Source of all values: a machine-learned model estimating the named method's output, not calculations or measurements. Some random noise has been added.

For reference, the ML-HSE pair binding energy for neutral defects (positive = bound) for the Pt$_\text{i}$–Fe$_\text{i}$ center in cubic Y$_{2}$O$_{3}$ (Ia$\bar{3}$, cubic) is 0.96 eV.
The table lists the ML-r2SCAN+rVV10 impurity-modified work of separation for cobalt(0001) on tungsten disilicide (001) with chromium at a dose of 8.1e14 cm^-2 where the two meet (remark: this method has passed no lab check, and failed one on pairs that react) as 4.53 J/m^2.
Based on ML-HSE, the binding energy (positive if they attract) (between neutral defects) for the complex formed by C at the Si position and the B interstitial in zinc blende Si0.5Ge0.5 (chemically ordered alloy) is estimated at 2.51 eV.
For reference, the ML-HSE E_bind (neutral pair from neutral constituents, positive if bound) for Au on Si's site next to Ga on Si's site in zinc-blende SiGe (F-43m, an ordered alloy) is 0.3 eV.
The value we adopt for the ML-HSE E_bind (neutral defects, > 0 is attractive) of Bi on a lattice site next to Cl on a lattice site in Ge is 1.36 eV.
Evaluating the segregation energy (final minus initial energy as the dopant leaves the semiconductor interior for the best interface site) for the copper interstitial at the interface that SiGe(110) forms with C49-TiSi2 (remark: an idealized interface) with ML-r²SCAN gives -1.24 eV.
When carbon at an interstitial site held at the dopant-decorated vacancy SV in diamond-cubic Ge (Fd-3m) (remark: all defects neutral) is treated with ML-HSE, the interstitial-to-cluster binding energy is 3.8 eV.
What does ML-r²SCAN give for the dopant segregation energy (best interface site relative to the semiconductor interior, negative if the interface is preferred) of the iron interstitial at the interface of silicon(111) with an overlayer of gold (remark: an idealized interface)? -1.0 eV.
Note on the tin(100)/V-terminated SrVO3(001) interface with 4.1e14 chlorine atoms per square centimetre (remark: not checked against measurements): relaxed work of adhesion with ML-r²SCAN is 0.2 J/m^2.
